ML estimates for known or invented materials (not simulated directly)

With an ML model of a dielectric-dependent hybrid + spin-orbit coupling, we obtain for the junction between β-(Al₀.₃₇₅Ga₀.₆₂₅)₂O₃ and β-AlGaO₃, strained to β-Al₁.₅Ga₀.₅O₃ (001) (remark: this method failed a lab check) an E_v(β-Al₀.₇₅Ga₁.₂₅O₃) - E_v(β-AlGaO₃) of 0.05 eV.

With an ML model of a dielectric-dependent hybrid + spin-orbit coupling, we obtain for the junction between LaGaO₃ and Sr₀.₅Pb₀.₅SnO₃, strained to PbSnO₃ (001) (remark: this method failed a lab check) an E_v(LaGaO₃) - E_v(Sr₀.₅Pb₀.₅SnO₃) of -0.43 eV.

Calculations on AgSbO3/KNbO3 on GdScO3(001) with an ML model of a dielectric-dependent hybrid + spin-orbit coupling (remark: this method failed a lab check) yield an E_v(AgSbO₃) - E_v(KNbO₃) of 0.58 eV.

Calculations on the junction between CaSnO₃ and KTa₀.₅Sb₀.₅O₃, strained to La₀.₅Bi₀.₅InO₃ (001) with an ML model of a dielectric-dependent hybrid + spin-orbit coupling (remark: this method failed a lab check) yield an E_v(CaSnO₃) - E_v(KTa₀.₅Sb₀.₅O₃) of -0.27 eV.

Calculations on La0.5Y0.5Sc0.75Lu0.25O3/BaZr0.75Sn0.25O3 on LaScO3(001) with an ML model of a dielectric-dependent hybrid + spin-orbit coupling (remark: this method failed a lab check) yield an E_v(La₀.₅Y₀.₅Sc₀.₇₅Lu₀.₂₅O₃) - E_v(BaZr₀.₇₅Sn₀.₂₅O₃) of 0.72 eV.

With an ML model of a dielectric-dependent hybrid + spin-orbit coupling, we obtain for KNb0.5Sb0.5O3/NaSbO3 on Sr0.5Ca0.5TiO3(001) (remark: this method failed a lab check) an E_v(KNb₀.₅Sb₀.₅O₃) - E_v(NaSbO₃) of 0.37 eV.

With an ML model of a dielectric-dependent hybrid + spin-orbit coupling, we obtain for β-AlIn0.5Ga0.5O3/β-Al0.75In0.5Ga0.75O3 on β-Al0.25In0.25Ga1.5O3(−201) (remark: this method failed a lab check) an E_v(β-AlIn₀.₅Ga₀.₅O₃) - E_v(β-Al₀.₇₅In₀.₅Ga₀.₇₅O₃) of -0.07 eV.

With an ML model of a dielectric-dependent hybrid + spin-orbit coupling, we obtain for the junction between LaAl₀.₂₅Sc₀.₇₅O₃ and Ba₀.₅Ca₀.₅Sn₀.₇₅Ti₀.₂₅O₃, strained to PbSnO₃ (001) (remark: this method failed a lab check) an E_v(LaAl₀.₂₅Sc₀.₇₅O₃) - E_v(Ba₀.₅Ca₀.₅Sn₀.₇₅Ti₀.₂₅O₃) of 0.43 eV.